| formula | symmetry | case | theory | activation energy for migration [eV] |
|---|---|---|---|---|
| CeNiIn | No. 189 | Ce_i migration, path: the easiest | ML-r2SCAN on a learned potential's paths | 0.61 |
| Al2Ni15Sn3 | No. 65 | Ni vacancy diffusion, path: the easiest | ML-r2SCAN on a learned potential's paths | 1.10 |
| Ti2O3 | P-421c | O migration by the vacancy mechanism, charge: -2, path: the easiest | ML-r2SCAN on a learned potential's paths | 1.16 |
| NaEu2AlP3 | No. 12 | Al vacancy diffusion, ion charge: 2, path: the easiest | ML-r2SCAN+rVV10 on a learned potential's paths | 1.47 |